ML estimates (not calculations)

[ML-r²SCAN+rVV10 with HSE06 band edges] marcasite-type NiSb2(010) on tetragonal ZnF2(101) (remark: this method failed a lab check): barrier height Φ_Bn = 1.7 eV
[ML-r²SCAN+rVV10 with HSE06 band edges] monoclinic Ni3Sn4(001) on cubic BAs(110) (remark: this method failed a lab check): barrier height Φ_Bn = 1.5 eV
[ML-r²SCAN+rVV10 with HSE06 band edges] cubic Ir(111) on rhombohedral SmSI(0001) (remark: this method failed a lab check; 4f levels left out): barrier height Φ_Bn = 1.0 eV
[ML-r²SCAN+rVV10 with HSE06 band edges] hexagonal Ti(10-10) on perovskite SrBiO3(011) (remark: this method failed a lab check): barrier height Φ_Bn = -0.3 eV